Predictions of a model fitted to DFT for possibly hypothetical materials (not first-principles results):

Task: estimate the ML-PBEsol result for tetragonal Y10C3Bi4 (I4/mmm).
Answer: estimated energy band gap 0.00 eV

Task: estimate the ML-r2SCAN result for a neutral vacancy on the carbon sublattice (VC) in orthorhombic Mo3ReC4 (Fmm2) (under carbon-rich conditions).
Answer: formation energy 1.84 eV

Task: estimate the ML-r2SCAN result for tetragonal Si16BC14N (P-42m).
Answer: CBM effective mass 0.35 mₑ

Q: What does ML-r2SCAN and r2SCAN+rVV10 give for monoclinic Ir2Se3 (iridium sesquiselenide) (P2_1/c)?
A: The low-frequency dielectric constant is 21.2.